Estimates, from a fitted model

# ML-estimated Debye temperature [kelvin]; ML-estimated formation energy [eV/atom]; ML-estimated volume per atom [Å³]; ML-estimated total thermal conductivity [W/(m K)]; ML-estimated highest phonon frequency [cm-1]
Ni3Si2Te6 | 184 -0.27 23.2 5.7 443
AsCaSn3 | 202 -0.47 26.6 11.0 195
MnB4O7 [No. 31] | 900 -2.6 8.05 9.5 1273
NiFeSn | 306 -0.13 15.51 24.5 248
Sr0.985Ba0.007V0.99P0.01O2.91 | 581 -3.0 11.39 20.2 646
chalcopyrite BeGeAs2 | 409 -0.21 19.56 36.2 556
Ca2Cu2NiSe2O2 | 254 -1.5 15.41 2.00 525
YCu3Ru4O12 | 489 -1.4 10.23 5.4 656